Rough figures, taken from calculations and perturbed at random

θ-Al2O3 [#12], O-vacancy-assisted migration of O-site Cl, +1 charge state by approximate DFT-HSE06 (remark: At the highest saddle the closed shell isn't the lowest electronic state) => migration barrier (along [0 1 0]) 4.66 eV
hexagonal BN [#194], S interstitial migration, -2 charge state by approximate DFT-r2SCAN => migration barrier (within the (0 0 1) plane) 0.63 eV
zinc-blende CdTe [#216], Co interstitial migration, +1 charge state, unpaired electrons: 2 by approximate DFT-r2SCAN (remark: The search reached its limit of time before it had tried every likely hop, so a lower path is likelier than usual) => migration barrier (in all three dimensions) 0.28 eV